Estimated by a model fitted to DFT

| Compound | Functional | Remark | W_sep [J m-2] |
|---|---|---|---|
| Nb3Si(100) [P42/n] on ScAlN2(010) [Pmc21] [wurtzite (10-10)] | ML-r2SCAN+rVV10 | this method failed a lab check: work of separation | 2.93 |
| Pd(111) [Fm-3m] on Nb2AlC(0001) [P63/mmc] | ML-r2SCAN+rVV10 | - | 5.53 |
| Fd-3m NdMg2(110) on P4/mbm Mo3B2(201) | ML-r2SCAN+rVV10 | - | 3.16 |
| P-3m1 MgCl2(0001) on Cmcm CaSO4(001) | ML-r2SCAN+rVV10 | - | 0.22 |
| V(100) [Im-3m] on Mg3Nb6O11(10-10) [P-3m1] | ML-r2SCAN+rVV10 | this method failed a lab check: work of separation | 2.76 |
| Ti2C(100) [Fd-3m] on VIr3(100) [Pm-3m] | ML-r2SCAN+rVV10 | - | 5 |
| Zr2InN(0001) [P63/mmc] on Mo5Ge3(110) [I4/mcm] | ML-r2SCAN+rVV10 | - | 3.81 |
| SrY2O4(100) [Pnma] on RbDyS2(0001) [R-3m] | ML-r2SCAN+rVV10 | - | 0.66 |
| ZrTe5(010) [Cmcm] on LiF(100) [Fm-3m] | ML-r2SCAN+rVV10 | this method failed a lab check: work of separation | 0.16 |
| BaCO3(001) [Pnma] on GaSb(110) [F-43m] | ML-r2SCAN+rVV10 | - | 0.36 |
| Ti2N(110) [P42/mnm] on ZnO(10-10) [P63mc] | ML-r2SCAN+rVV10 | this method failed a lab check: work of separation | 2.98 |
| Cu(111) [Fm-3m] on SiS2(100) [Ibam] | ML-r2SCAN+rVV10 | this method failed a lab check: work of separation | 0.36 |
| YP(100) [Fm-3m] on PtGe2(110) [Pnnm] | ML-r2SCAN+rVV10 | - | 1.16 |
| Fm-3m Cu(110) on Pm-3m TlCl(100) | ML-r2SCAN+rVV10 | this method failed a lab check: work of separation | 0.65 |
| Fe(110) in contact with rhombohedral oxyfluoride-structured YOF(0001) | ML-r2SCAN+rVV10 | this method failed a lab check: a work of adhesion's change between two substrates | 0.63 |
| InSe(0001) [P63/mmc] on TlBiTe2(01-12) [R-3m] | ML-r2SCAN+rVV10 | - | 0.17 |